Wherever a method is named below, the value is a machine-learned estimate of what it would give, not a calculation or measurement. Some random noise has been added.

Property: work of adhesion (energy per area to part the interface into relaxed surfaces, leaving the impurity where the energy is lower); system: an interface holding O at an areal density of 6.8 nm^-2 between W(110) and polar orthorhombic hafnia-type HfO2(110) (remark: not checked against measurements); estimated r2SCAN value: about 1.5 J/m2.
Based on estimated r2SCAN+rVV10, the film-substrate work of separation (including relaxation, with the impurity remaining on the surface where it is more stable) for an overlayer of RuAl(110) on bixbyite-type In2O3(110) with O at 0.33 monolayer coverage at the buried interface (remark: this method failed a lab check: a work of adhesion's change between two substrates) is estimated at 1.7 J/m².
At the estimated r2SCAN+rVV10 level, the work of separation after relaxation for a film of Ir(111) on ZrO2(111) (baddeleyite structure) with a sheet density of 2.0e14 N atoms per cm² at the interface (remark: this method failed a lab check: a work of adhesion's change between two substrates) is 1.2 J/m2.
System: the TiAl(101)/Al-ended V2AlC(0001) (211 MAX structure) junction incorporating 3/4 ML of O (remark: not checked against measurements); functional: estimated r2SCAN; work of separation: 1.19 J/m².
The estimated r2SCAN functional places the film-substrate work of separation (including relaxation, with the impurity remaining on the surface where it is more stable) for the interface between Sb(0001) and fluorite-type CoSi2(111) containing 10.0 Si atoms per square nanometre (remark: not checked against measurements) at 0.62 J/m2.
Within estimated r2SCAN+rVV10, the relaxed work of separation (cost per unit area of detaching the film, with the impurity on the more favourable face) for the interface between W(110) and δ-MoN-type MoN(10-11) containing 0.83 ML of S (remark: this method has passed no lab check, and failed one on pairs that react) comes to 1.4 J/m².
For the relaxed separation work (lower of the values for leaving the impurity on the film or on the substrate) for a layer of Au(111) on a substrate of AlF3(11-20) (rhombohedral trifluoride structure) with O at a coverage of 1/4 ML sandwiched between them (remark: this method failed a lab check: a work of adhesion's change between two substrates), the estimated r2SCAN+rVV10 value is 0.33 J/m2.
The estimated r2SCAN+rVV10 data give the interfacial work of separation for Cu(111) in contact with Co2Si-type Ni2Si(210) across an interface containing 9.7e14 atoms/cm² of O (remark: this method has passed no lab check, and failed one on pairs that react) as 1.2 J/m².
In estimated r2SCAN, the film-substrate work of separation (including relaxation, with the impurity remaining on the surface where it is more stable) associated with an overlayer of Rh(001) on spinel-type ZnGa2O4(001) with 8.7e14 atoms/cm² of O at the buried interface (remark: not checked against measurements) is about 0.5 J/m².
Next is the Ag(111)/spinel-type MgAl2O4(001) interface after the addition of 8.4 atoms of Zr per square nanometre (remark: this method failed a lab check: a work of adhesion's change between two substrates), where estimated r2SCAN+rVV10 puts the film-substrate work of separation (including relaxation, with the impurity remaining on the surface where it is more stable) at about 1.7 J/m2.
The estimated r2SCAN+rVV10 number for the relaxed separation work of a layer of Sn(100) on a substrate of CuAl2-type Ni2B(101) with an amount of F equivalent to 1 ML sandwiched between them (remark: this method has passed no lab check, and failed one on pairs that react) is 1.3 J/m2.
Our estimated r2SCAN estimate of the work of adhesion (energy per area to part the interface into relaxed surfaces, leaving the impurity where the energy is lower) for Au(111)/baryte-type BaSO4(100) with an amount of B equivalent to 0.93 ML between film and substrate (remark: not checked against measurements) is about 0.6 J/m2.
